# Learned estimates of DFT results for known or invented materials (not simulated directly)

* amorphous La69Si23Y8 oxynitride with 20% N: an ML model of a learned potential volumetric mass density 5.50 g/cm^3
* amorphous Si0.52La0.41Ti0.07Ox: an ML model of a learned potential volumetric mass density 4.20 g/cm^3
* amorphous Al51Si39Y10 oxide: an ML model of a learned potential volumetric mass density 2.84 g/cm^3
* amorphous Te85Ta15 oxide: an ML model of a learned potential volumetric mass density 5.00 g/cm^3
* amorphous As40Y31Ta29 oxynitride with 6% N: an ML model of a learned potential volumetric mass density 5.46 g/cm^3
* amorphous As–Sb–S (21 at.% As, 14 at.% Sb and 65 at.% S): an ML model of a learned potential volumetric mass density 3.27 g/cm^3
* amorphous silicon magnesium strontium oxynitride (Si0.88Mg0.07Sr0.05O1.561N0.213): an ML model of a learned potential volumetric mass density 2.49 g/cm^3
* amorphous silicon lanthanum yttrium oxynitride (Si0.46La0.4Y0.14O1.093N0.425): an ML model of a learned potential volumetric mass density 4.79 g/cm^3
* amorphous SiAlTiYOxNy (Si:Al:Ti:Y = 55:32:7:6, O:N = 72:28): an ML model of a learned potential volumetric mass density 2.91 g/cm^3
* amorphous Ta–Ge–Se (17 at.% Ta, 21 at.% Ge and 62 at.% Se): an ML model of a learned potential volumetric mass density 4.92 g/cm^3
* amorphous Si0.42La0.31Sc0.27Ox: an ML model of a learned potential volumetric mass density 4.17 g/cm^3
* amorphous As84La13Al3 oxide: an ML model of a learned potential volumetric mass density 3.93 g/cm^3
* amorphous Ga43As11S46: an ML model of a learned potential volumetric mass density 3.67 g/cm^3
* amorphous Si10Sb6Te84: an ML model of a learned potential volumetric mass density 5.44 g/cm^3
* amorphous Ge48Sb5Si7Se24Te16: an ML model of a learned potential volumetric mass density 4.77 g/cm^3
* amorphous Sb–Te–S (11 at.% Sb, 82 at.% Te and 7 at.% S): an ML model of a learned potential volumetric mass density 5.80 g/cm^3
* amorphous silicon tantalum oxynitride (Si0.89Ta0.11O1.028N0.685): an ML model of a learned potential volumetric mass density 3.33 g/cm^3
* amorphous Ga–Si–Se (21 at.% Ga, 12 at.% Si and 67 at.% Se): an ML model of a learned potential volumetric mass density 3.96 g/cm^3
* amorphous Sb16As15Se49Te20: an ML model of a learned potential volumetric mass density 4.99 g/cm^3
* amorphous Ge36Sc9Se55: an ML model of a learned potential volumetric mass density 4.45 g/cm^3
* amorphous Si12Ge4Te84: an ML model of a learned potential volumetric mass density 5.18 g/cm^3
* amorphous Si28Sb40Se32: an ML model of a learned potential volumetric mass density 4.48 g/cm^3
* amorphous Si–Sb–Se–S (17 at.% Si, 30 at.% Sb, 16 at.% Se and 37 at.% S): an ML model of a learned potential volumetric mass density 3.54 g/cm^3
* amorphous Ga9Te91: an ML model of a learned potential volumetric mass density 5.71 g/cm^3
* amorphous Ge–As–Sb–Te–Se (6 at.% Ge, 30 at.% As, 10 at.% Sb, 45 at.% Te and 9 at.% Se): an ML model of a learned potential volumetric mass density 5.30 g/cm^3
* amorphous Mg62Si20Al18 oxide: an ML model of a learned potential volumetric mass density 2.82 g/cm^3
* amorphous Sr42As29Sc29 oxide: an ML model of a learned potential volumetric mass density 4.12 g/cm^3
* amorphous Ge–Si–Se (23 at.% Ge, 5 at.% Si and 72 at.% Se): an ML model of a learned potential volumetric mass density 3.74 g/cm^3
* amorphous silicon aluminum oxynitride (Si0.9Al0.1O1.121N0.552): an ML model of a learned potential volumetric mass density 2.59 g/cm^3
* amorphous Mo–Ga–Si–S (58 at.% Mo, 11 at.% Ga, 17 at.% Si and 14 at.% S): an ML model of a learned potential volumetric mass density 4.53 g/cm^3
* amorphous Si53La39Mg8 oxynitride with 32% N: an ML model of a learned potential volumetric mass density 4.49 g/cm^3
* amorphous Ba–S (34 at.% Ba and 66 at.% S): an ML model of a learned potential volumetric mass density 4.22 g/cm^3